- Cs3Ag4W2Au7 (space group P-3m1): ML-r²SCAN ΔH_f -0.02 eV atom⁻¹
- SrNi2P2 (space group I4/mmm, #139), neutral vacant strontium site (Va_{Sr}), Sr-rich conditions: ML-r²SCAN defect formation enthalpy ΔH_f 3.55 eV
- Mg4CoO5 (space group P-1): ML-HSE06 ΔH_f -2.56 eV atom⁻¹
- MgMn2AlGe2 (space group P4mm), (001) surface: ML-r²SCAN WF 3.60 eV
- ScAl7V24O72 (space group P-1, #2): ML-BEEF-vdW estimated band gap 2.36 eV
- Sn(101)/1L h-BN junction: ML-r2SCAN+rVV10 with HSE06 band edges (remark: this method failed a lab check) electron injection barrier 2.82 eV
- Mg3HfO5 (space group Pmn21, #31): ML-HSE06, on the structure from r2SCAN+U electronic contribution to the dielectric constant 3.35
- BaSnV2O8 (space group P-3): ML-HSE06 estimated band gap 4.98 eV
- Ac2MgIn (space group Fm-3m, #225), (1 1 1)-oriented surface: ML-r²SCAN WF 2.94 eV
- a-Bi-P-O-N (cation ratio Bi:P = 85:15, N/(N+O) = 0.5): ML-r²SCAN (remark: a learned potential made the glass) ε_s 27.7
- K2TlAs (space group P21/m, #11): ML-r2SCAN+rVV10 m_h 1.39 m_e
- amorphous Zr57Si21Hf18Ti4 oxide: ML-r2SCAN+rVV10 (remark: a learned potential made the glass) formation energy -3.50 eV atom⁻¹
- Nb3Cu9Pt2Pb2 (space group Pmma): ML-r²SCAN ΔH_f -0.11 eV atom⁻¹
- YbNiAl2 (space group Cmcm, #63): ML-r²SCAN compression modulus 81 GPa
- interface of PbZrO3 with La0.5Bi0.5In0.5Y0.5O3 on LaInO3(001): an ML model of a dielectric-dependent hybrid + spin-orbit coupling (remark: this method failed a lab check) valence band offset of PbZrO3 with respect to La0.5Bi0.5In0.5Y0.5O3 0.17 eV
- interface of In0.9375Ga0.0625P with In0.25Al0.5625Ga0.1875As0.4375Sb0.5625 on InP(001): ML-HSE06 + spin-orbit coupling (remark: this method failed a lab check) conduction band offset of In0.25Al0.5625Ga0.1875As0.4375Sb0.5625 with respect to In0.9375Ga0.0625P 0.66 eV
- Mo2B on a CdSe(0001) substrate: ML-r²SCAN γ_int 1.48 J m⁻²
- VSb2 on an AlGaN2(0001) substrate: ML-r2SCAN with HSE06 band edges (remark: this method failed a lab check) electron injection barrier 1.22 eV
- Cu3VSe2Po2 (space group Cmm2), at 300 K: ML-r²SCAN isotopically pure lattice thermal conductivity 3.4 W m-1 K-1
- Ga4B6O15 (space group R3, #146), gallium on the boron site (Ga_{B}), at the allowed chemical potentials that minimize its formation energy: ML-r2SCAN with HSE06 band edges (remark: further charges may be stable) formation energy for E_F in the middle of the band gap 1.53 eV
- amorphous SiO2/HfO2 with a mixed-oxide dipole layer (75% Nb, 25% Sn): ML-r²SCAN (remark: a learned potential made the glass; this method failed a lab check; the HfO2 is largely crystalline) threshold voltage shift -0.217 V
- La3Mo4O16F (space group P-1, #2), nitrogen substitutional on oxygen (N_{O}): ML-HSE06 (remark: further charges may be stable) (+1/0) defect level above the top of the valence band 2.08 eV
- BiHTe2 (space group P-3m1, #164): ML-HSE06 estimated band gap 0.94 eV
- amorphous Y0.7Ti0.3O1.41N0.16 on Si: ML-r2SCAN with hybrid band edges (remark: a learned potential made the glass; this method failed a lab check) ΔE_c (Y0.7Ti0.3O1.41N0.16 minus Si) 1.19 eV
- Ra2Hf3O8 (space group C2/m), (001) surface, from the bulk band edges: ML-HSE06 IP 4.67 eV
- ScRe on amorphous SiO2: ML-r²SCAN (remark: a learned potential made the glass) unrelaxed W_sep 2.95 J m⁻²
- CaPtAl4 (space group Cmcm, #63), (1 0 0)-oriented surface: ML-r2SCAN+rVV10 WF 4.13 eV
- interface of LaAl0.25Sc0.75O3 with LaAlO3 on SrGeO3(001): an ML model of a dielectric-dependent hybrid + spin-orbit coupling (remark: this method failed a lab check) valence band offset of LaAl0.25Sc0.75O3 with respect to LaAlO3 0.18 eV
- Ba2FeO3 (space group Immm), (001) surface: ML-RPBE DFT (RPBE) adsorption energy for H* 0.09 eV
- Ti with S in solid solution (800 K): ML-r²SCAN free energy of grain boundary segregation -0.48 eV
- monolayer arsenene on Cu(111): ML-r2SCAN+rVV10 unrelaxed work of adhesion 1.22 J m⁻²
- LiTl3F6 (space group Fm-3m, #225): ML-r²SCAN shear elastic modulus 14.7 GPa